Q: What does ML-HSEsol give for PrAgF4 (No. 65)?
A: The E_form is -3.20 eV/atom.

Q: What does ML-r²SCAN give for a dilute Fe solute in Mg (P63/mmc)?
A: The solution enthalpy referenced to the pure solute element is 1.01 eV.

Q: What does ML-HSE06 give for CaGaNpO6 (C2/m)?
A: The predicted energy band gap is 2.84 eV.

Q: What does ML-RPBE give for the (001) surface of MgC26Pd2In8Ga3N8 (Pm)?
A: The adsorption energy of atomic hydrogen at the GGA-RPBE level is -0.14 eV.

Q: What does ML-r²SCAN give for a (210)-oriented BaSrSn2Se3S surface (No. 4)?
A: The surface energy σ is 0.31 J/m².

Task: estimate the ML-r²SCAN result for GeFeRuB2 (No. 2).
Answer: E_form -0.10 eV/atom

Q: What does ML-r²SCAN give for Ba2Sr6ZnMo4O21 (No. 1)?
A: The high-frequency relative permittivity is 4.34.

Task: estimate the ML-r²SCAN result for Mg2ZrS4 (No. 63).
Answer: predicted energy band gap 0.92 eV

Task: estimate the ML-r²SCAN+rVV10 result for the Ni(111)–1L MoSe2 interface.
Answer: energy per unit area to separate the interface into unrelaxed slabs 1.24 J/m²

Task: estimate the ML-r²SCAN with HSE06's shift result for a-Se-Sb-Ge-Ga (26 at.% Sb, 14 at.% Ge and 7 at.% Ga, balance Se) (remark: a learned potential made the glass; this method failed a lab check).
Answer: predicted optical gap E_opt from Tauc extrapolation 1.03 eV

Task: estimate the ML-r²SCAN+rVV10 result for PbBi2S4(001) deposited on cubic La2O3(110) (remark: this method failed a lab check).
Answer: ideal work of separation 0.90 J/m²

Q: What does ML-r²SCAN+rVV10 give for an Ir(111)/B2O3(01−11) stack (remark: this method failed a lab check)?
A: The ideal work of separation is 0.43 J/m².

Q: What does ML-r²SCAN give for Hf4Sb3 (No. 220)?
A: The plasma energy ħω_p is 2.98 eV.

Q: What does an ML model of the study of adsorption in HSE06 (starting from r²SCAN's structures) give for a (001)-oriented inverse spinel NiFe2O4 surface (No. 91)?
A: The HSE06 adsorption energy of H is -1.86 eV.

Task: estimate the ML-PBEsol result for Sc3Nb4C3Te4 (R-3m).
Answer: shear modulus 81 GPa

Task: estimate the ML-r²SCAN result for TaNbRuRh (No. 47).
Answer: compression modulus 255 GPa